Properties predicted by machine learning for real and hypothetical materials.

ML-r2SCAN+U run on Cr₄ZnCu₃O₁₂ (Im-3) finished: shear modulus G = 110 GPa
ML-r2SCAN run on Be5Al2Si2Ge3N12 (I-42m) finished: shear modulus G = 163 GPa